{"compound": "Au3TlO6", "space_group": "P2/c, monoclinic", "method": "ML-r2SCAN with spin–orbit coupling", "k-linear conduction-band spin-splitting coefficient [eV Å]": 0.0000}
{"compound": "TiCsSe2S", "space_group": "P-1, triclinic", "method": "ML-r2SCAN with spin–orbit coupling", "k-linear conduction-band spin-splitting coefficient [eV Å]": 0.0000}
{"compound": "lanthanum borate", "space_group": "I4/mcm, tetragonal", "method": "ML-r2SCAN with spin–orbit coupling", "k-linear conduction-band spin-splitting coefficient [eV Å]": 0.0000}
{"compound": "NH4As3O8", "space_group": "P21/m", "method": "ML-r2SCAN with spin–orbit coupling", "k-linear conduction-band spin-splitting coefficient [eV Å]": 0.0000}
{"compound": "La2WO5(O2)", "space_group": "P212121", "method": "ML-r2SCAN with spin–orbit coupling", "k-linear conduction-band spin-splitting coefficient [eV Å]": 0.1514}
{"compound": "LiH3", "space_group": "Pnma", "method": "ML-r2SCAN with spin–orbit coupling", "k-linear conduction-band spin-splitting coefficient [eV Å]": 0.0000}
{"compound": "ThRb4O4", "space_group": "C2/m, monoclinic", "method": "ML-r2SCAN with spin–orbit coupling", "k-linear conduction-band spin-splitting coefficient [eV Å]": 0.0000}
{"compound": "KLaTl2Bi2I12", "space_group": "P21", "method": "ML-r2SCAN with spin–orbit coupling", "k-linear conduction-band spin-splitting coefficient [eV Å]": 0.3814}
{"compound": "TaTl3Te3O", "space_group": "R3m, rhombohedral", "method": "ML-r2SCAN with spin–orbit coupling", "k-linear conduction-band spin-splitting coefficient [eV Å]": 0.5208}
{"compound": "GaIrS3", "space_group": "P21/m", "method": "ML-r2SCAN with spin–orbit coupling", "k-linear conduction-band spin-splitting coefficient [eV Å]": 0.0000}
{"compound": "ordered SnTe0.5Se0.5", "space_group": "P21/m, monoclinic", "method": "ML-r2SCAN with spin–orbit coupling", "k-linear conduction-band spin-splitting coefficient [eV Å]": 0.0000}
{"compound": "C12H30Cl3RhN6", "space_group": "R-3", "method": "ML-r2SCAN with spin–orbit coupling", "k-linear conduction-band spin-splitting coefficient [eV Å]": 0.0000}
{"compound": "TaFrP2O8", "space_group": "P-3, trigonal", "method": "ML-r2SCAN with spin–orbit coupling", "k-linear conduction-band spin-splitting coefficient [eV Å]": 0.0000}
{"compound": "GaRuF6", "space_group": "R-3", "method": "ML-r2SCAN with spin–orbit coupling", "k-linear conduction-band spin-splitting coefficient [eV Å]": 0.0002}
{"compound": "Ce2LiP3", "space_group": "Immm, orthorhombic", "method": "ML-r2SCAN with spin–orbit coupling", "k-linear conduction-band spin-splitting coefficient [eV Å]": 0.0000}
{"compound": "K3Ac2AlB2O9", "space_group": "P-1", "method": "ML-r2SCAN with spin–orbit coupling", "k-linear conduction-band spin-splitting coefficient [eV Å]": 0.0000}
{"compound": "PbCa2SrBr8", "space_group": "P2/m, monoclinic", "method": "ML-r2SCAN with spin–orbit coupling", "k-linear conduction-band spin-splitting coefficient [eV Å]": 0.0000}
{"compound": "K3TiF7", "space_group": "P4/mbm", "method": "ML-r2SCAN with spin–orbit coupling", "k-linear conduction-band spin-splitting coefficient [eV Å]": 0.0000}
{"compound": "Rh2CsF7", "space_group": "C2/c, monoclinic", "method": "ML-r2SCAN with spin–orbit coupling", "k-linear conduction-band spin-splitting coefficient [eV Å]": 0.0000}
{"compound": "Cs7Sr2Th2BiTe11", "space_group": "P-1", "method": "ML-r2SCAN with spin–orbit coupling", "k-linear conduction-band spin-splitting coefficient [eV Å]": 0.0000}
{"compound": "Mg5Ca3F16", "space_group": "C2/c, monoclinic", "method": "ML-r2SCAN with spin–orbit coupling", "k-linear conduction-band spin-splitting coefficient [eV Å]": 0.0000}
{"compound": "InAlNa2Rb4P4", "space_group": "Ibam, orthorhombic", "method": "ML-r2SCAN with spin–orbit coupling", "k-linear conduction-band spin-splitting coefficient [eV Å]": 0.0000}
{"compound": "CeIn3Na3O8", "space_group": "R-3m, rhombohedral", "method": "ML-r2SCAN with spin–orbit coupling", "k-linear conduction-band spin-splitting coefficient [eV Å]": 0.0000}
{"compound": "SnMgSc2O6", "space_group": "P21/c, monoclinic", "method": "ML-r2SCAN with spin–orbit coupling", "k-linear conduction-band spin-splitting coefficient [eV Å]": 0.0000}